1. MnMoHfO<sub>7</sub> [P-31c]: ML-r2SCAN+U+rVV10 estimated E<sub>g</sub>^SOC 2.50 eV